Machine-learning estimates, not calculations

ML-r2SCAN+rVV10 run on TbHg (110)/CaGeN2 (100) stack (remark: this method failed a lab check: work of separation) finished: work of separation = 2.64 J/m²